# Neural-network predictions for real and hypothetical materials (not simulated directly)

When CaZn5Ga3Bi in I4mm, no. 107 is calculated with ML-DFT-r2SCAN, the formation energy from the elements is -0.14 eV atom⁻¹.

When ScSrSb in P4/nmm, no. 129 is calculated with ML-DFT-r2SCAN, the formation energy from the elements is -0.94 eV atom⁻¹.

We ran ML-r2SCAN+rVV10 on CdInAs3PPb2 in P1 and found that its formation energy from the elements is -0.06 eV atom⁻¹.

We ran ML-DFT-r2SCAN on TmGa3(BO3)4 in R32, no. 155 and found that its formation energy from the elements is -2.63 eV atom⁻¹.

We ran ML-DFT-r2SCAN on GdGaSn2 in Cmcm, no. 63 and found that its formation energy from the elements is -0.44 eV atom⁻¹.

We ran ML-r2SCAN+rVV10 on Ba2AgAs3 in Fmmm, no. 69 and found that its formation energy from the elements is -0.88 eV atom⁻¹.

When ScIn3Se6 in I4_1/amd, no. 141 is calculated with ML-DFT-HSE06, the formation energy from the elements is -0.93 eV atom⁻¹.

When Cu4Rh3Ga2 in R-3m, no. 166 is calculated with ML-DFT-r2SCAN, the formation energy from the elements is -0.29 eV atom⁻¹.

When YPt4Ge2 in P42/mnm is calculated with ML-DFT-r2SCAN, the formation energy from the elements is -0.82 eV atom⁻¹.

When CaCu3Ge2 in P6/mmm is calculated with ML-DFT-r2SCAN, the formation energy from the elements is -0.22 eV atom⁻¹.

When NaAl2AgF8 in I222 is calculated with ML-DFT-HSE06, the formation energy from the elements is -3.19 eV atom⁻¹.

When Mn6RhAu in Pm-3 is calculated with ML-DFT-r2SCAN, the formation energy from the elements is -0.25 eV atom⁻¹.